According to ML-r2SCAN+rVV10, the (01$\bar{1}$5) HfSnS$_{3}$ surface (space group R$\bar{3}$) has a specific surface energy of 0.4 J/m2.
At the ML-r²SCAN level, the (100) MgHf$_{2}$O$_{5}$ surface (space group Cmcm) shows a specific surface energy of 1.1 J/m2.
At the ML-r2SCAN+rVV10 with HSE06 band edges level, Rb vacancy in RbDyS2 (space group R-3m) (remark: further charges may be stable; 4f levels left out) shows a (1+/0) CTL above the VBM of 0.2 eV.
At the ML-r2SCAN+rVV10 level, an YH$_{2}$ (111)/V$_{2}$O$_{5}$ (001) junction (remark: this method failed a lab check) shows an interface separation energy of 3.5 J/m2.
At the ML-r²SCAN level, Bi$_{3}$InTa$_{4}$O$_{16}$ (space group P2) shows a modulus of elasticity in shear of 57 GPa.
At the ML-r2SCAN+rVV10 level, a PrPt$_{2}$ (100)/TlI (010) junction (remark: this method failed a lab check) shows an interface separation energy of 1.1 J/m2.
At the ML-r2SCAN with HSE06 band edges level, Fe$_{3}$Si deposited on Si (001), with S segregated at the interface (remark: this method failed a lab check) shows an n-type barrier height of 0.5 eV.
At the ML-r²SCAN level, KBa2V3O10 (space group P4/mmm) shows an electron effective mass of 2.5 m₀.